Predictions of a model fitted to DFT (not calculations)

When GaHf3Zr3TaO16 (P1) is calculated with ML-DFT (r2SCAN), the hole effective mass is 3.6 m0.
We ran ML-DFT (r2SCAN) on monoclinic BaTe$_2$S$_2$O$_9$ (C2) and found that its hole effective mass is 3.8 m0.
When monoclinic Ca$_2$Bi$_2$(PO$_4$)$_3$Cl (Cm) is calculated with ML-DFT (r2SCAN), the hole effective mass is 3.00 m0.
We ran ML-HSE06 with spin-orbit coupling where it matters, averaged at 300 K, over all directions on CuPb2GaSe4 (I-42m) and found that its average hole effective mass (HSE06) is 0.53 m0.
We ran ML-r²SCAN+rVV10 on triclinic Cr$_4$H$_{12}$N$_4$O$_7$Zn (P-1) and found that its hole effective mass is 18.1 m0.
We ran ML-hybrid DFT (HSE06) on monoclinic TlCd$_5$O(OH)$_6$F$_5$ (Pm) and found that its hole effective mass is 2.73 m0.
When monoclinic Ca$_2$YNbO$_6$ (C2/m) is calculated with ML-DFT (r2SCAN), the hole effective mass is 2.63 m0.
When triclinic Mg$_{12}$H$_{16}$C$_6$N$_4$O$_3$ (P-1) is calculated with ML-r²SCAN+rVV10, the hole effective mass is 5.2 m0.